Crystal, Space group, Case, Functional, Remark, Result
CuP3Si2, "Cc, No. 9", "Ni_Cu center, growth conditions most conducive to defect formation", ML-r²SCAN with HSE06 band edges, further charges may be stable, defect formation energy with EF halfway between the VBM and CBM 0.81 eV
fischesserite Ag3AuSe2, -, "I_Se center, growth conditions most conducive to defect formation", ML-r²SCAN with HSE06 band edges, further charges may be stable, defect formation energy with EF halfway between the VBM and CBM 1.08 eV
C3S2, "Cmce, No. 64", B_C center, "an ML model of the study of a defect (r²SCAN+rVV10, against HSE06's band edges)", further charges may be stable, "defect formation energy for a midgap Fermi level, minimized over the allowed atomic chemical potentials 1.11 eV"
Ge4O9Sr, "C2, No. 5", "Pm_Sr center, growth conditions most conducive to defect formation", ML-r²SCAN with HSE06 band edges, further charges may be stable, defect formation energy with EF halfway between the VBM and CBM -0.45 eV
Ag4Rb2S3, "C2/m, No. 12", "Pd_Ag center, growth conditions most conducive to defect formation", ML-r²SCAN with HSE06 band edges, further charges may be stable, defect formation energy with EF halfway between the VBM and CBM 0.70 eV
Al3InP4, "P-43m, No. 215", Si_P center, "an ML model of the study of a defect (r²SCAN, against HSE06's band edges)", further charges may be stable, "defect formation energy for a midgap Fermi level, minimized over the allowed atomic chemical potentials 1.46 eV"
Be2Ge2As3Sb, C2, Ce on Ge's site, "an ML model of the study of a defect (r²SCAN, against HSE06's band edges)", further charges may be stable, "defect formation energy for a midgap Fermi level, minimized over the allowed atomic chemical potentials 2.90 eV"
Mg(ClO4)2·2H2O, "C2/m, No. 12", S_Cl center, "an ML model of the study of a defect (r²SCAN+rVV10, against HSE06's band edges)", further charges may be stable, "defect formation energy for a midgap Fermi level, minimized over the allowed atomic chemical potentials 0.34 eV"
Hg2GeO4, Fd-3m, interstitial Ca, "an ML model of the study of a defect (r²SCAN, against HSE06's band edges, with one trapped carrier's self-interaction removed)", further charges may be stable, "defect formation energy for a midgap Fermi level, minimized over the allowed atomic chemical potentials 1.36 eV"
Rb2Pd3Se4, Fmmm, "Se vacancy, in the growth that favours it most", ML-r²SCAN+rVV10 with HSE06 band edges, further charges may be stable, defect formation energy with EF halfway between the VBM and CBM 1.27 eV
As2S3, "P2_1/c, No. 14", "F_S center, growth conditions most conducive to defect formation", ML-r²SCAN+rVV10 with HSE06 band edges, further charges may be stable, defect formation energy with EF halfway between the VBM and CBM 1.14 eV
CaSnTe2, P-3m1, interstitial O, "an ML model of the study of a defect (r²SCAN, against HSE06's band edges)", further charges may be stable, "defect formation energy for a midgap Fermi level, minimized over the allowed atomic chemical potentials 1.13 eV"
GeMgO3, "Cmcm, No. 63", H_i center, "an ML model of the study of a defect (r²SCAN, against HSE06's band edges)", further charges may be stable, "defect formation energy for a midgap Fermi level, minimized over the allowed atomic chemical potentials 0.58 eV"
In3AlP4, P-43m, "Ge on P's site, in the growth that favours it most", ML-r²SCAN with HSE06 band edges, further charges may be stable, defect formation energy with EF halfway between the VBM and CBM 0.75 eV
HfO4Ti, "P-1, No. 2", Sb_i center, "an ML model of the study of a defect (r²SCAN, against HSE06's band edges)", further charges may be stable, "defect formation energy for a midgap Fermi level, minimized over the allowed atomic chemical potentials 2.99 eV"
chalcopyrite BeP2Sn, -, "Cr_Sn center, growth conditions most conducive to defect formation", ML-r²SCAN with HSE06 band edges, further charges may be stable, defect formation energy with EF halfway between the VBM and CBM 1.50 eV
BiNbO4, "Pnna, No. 52", "Bi_i center, growth conditions most conducive to defect formation", ML-r²SCAN with HSE06 band edges, further charges may be stable, defect formation energy with EF halfway between the VBM and CBM 1.58 eV
LaSbSrTe, "R3m, No. 160", "Br_Te center, growth conditions most conducive to defect formation", ML-r²SCAN+rVV10 with HSE06 band edges, further charges may be stable, defect formation energy with EF halfway between the VBM and CBM -0.28 eV
Cu3PS4, Pmn21, "Cl on S's site, in the growth that favours it most", ML-r²SCAN with HSE06 band edges, further charges may be stable, defect formation energy with EF halfway between the VBM and CBM 1.31 eV
BrHfIN2Zr, "P2, No. 3", Se_N center, "an ML model of the study of a defect (r²SCAN+rVV10, against HSE06's band edges)", further charges may be stable, "defect formation energy for a midgap Fermi level, minimized over the allowed atomic chemical potentials 1.57 eV"
Mg2P2Se6, C2/m, N on P's site, "an ML model of the study of a defect (r²SCAN+rVV10, against HSE06's band edges)", further charges may be stable, "defect formation energy for a midgap Fermi level, minimized over the allowed atomic chemical potentials 2.48 eV"
BaP3, "C2/m, No. 12", "S_P center, growth conditions most conducive to defect formation", ML-r²SCAN+rVV10 with HSE06 band edges, further charges may be stable, defect formation energy with EF halfway between the VBM and CBM 1.57 eV
HgS, "F-43m, No. 216", "La_Hg center, growth conditions most conducive to defect formation", ML-r²SCAN+rVV10 with HSE06 band edges, further charges may be stable, defect formation energy with EF halfway between the VBM and CBM 0.64 eV
Ba2BiInTe5, "Cmc2_1, No. 36", "Pm_Bi center, growth conditions most conducive to defect formation", ML-r²SCAN+rVV10 with HSE06 band edges, further charges may be stable, defect formation energy with EF halfway between the VBM and CBM 0.07 eV
AsCuGeS, "Pmn2_1, No. 31", Be_Ge center, "an ML model of the study of a defect (r²SCAN, against HSE06's band edges, with one trapped carrier's self-interaction removed)", further charges may be stable, "defect formation energy for a midgap Fermi level, minimized over the allowed atomic chemical potentials 1.00 eV"
BaFeMg3O9Sb, "P2_1/c, No. 14", "Sb_Ba center, growth conditions most conducive to defect formation", ML-r²SCAN with HSE06 band edges, further charges may be stable, defect formation energy with EF halfway between the VBM and CBM 2.09 eV
AlS3Si, "C2/m, No. 12", "N_S center, growth conditions most conducive to defect formation", ML-r²SCAN+rVV10 with HSE06 band edges, further charges may be stable, defect formation energy with EF halfway between the VBM and CBM 1.82 eV
orthorhombic CdCu2GeSe4, -, "V_Se center, growth conditions most conducive to defect formation", ML-r²SCAN+rVV10 with HSE06 band edges, further charges may be stable, defect formation energy with EF halfway between the VBM and CBM 1.57 eV
K2O4SrZn2, "C2, No. 5", "Sn_Sr center, growth conditions most conducive to defect formation", ML-r²SCAN+rVV10 with HSE06 band edges, further charges may be stable, defect formation energy with EF halfway between the VBM and CBM 0.95 eV
Al2BaO4, "P6_3, No. 173", "H_i center, growth conditions most conducive to defect formation", ML-r²SCAN with HSE06 band edges, further charges may be stable, defect formation energy with EF halfway between the VBM and CBM 1.00 eV
InO11Ta2Y3, "Cc, No. 9", "Hf_Ta center, growth conditions most conducive to defect formation", ML-r²SCAN with HSE06 band edges, further charges may be stable, defect formation energy with EF halfway between the VBM and CBM -0.41 eV
MgCd3S4, P-43m, In on Cd's site, "an ML model of the study of a defect (r²SCAN+rVV10, against HSE06's band edges)", further charges may be stable, "defect formation energy for a midgap Fermi level, minimized over the allowed atomic chemical potentials -0.52 eV"